Estimates from a network trained on simulations for known or invented materials

When the dilute limit of Rh doping in bcc tungsten is calculated with ML-DFT-r2SCAN, the ΔH_sol (elemental solute reference) is 1.0 eV.